ML-HSE06 gives the (001) surface of Sr2Ca2As2O [I4/mmm] (from the bulk band edges) an ionization potential of 3.31 eV.